Machine-learning estimates, not calculations

With ML-r2SCAN+rVV10, we obtain for TbMg(100) [Pm-3m] deposited on Hf5Ge3(10-10) [P63/mcm] an ideal work of separation (W_sep) of 2.93 J/m².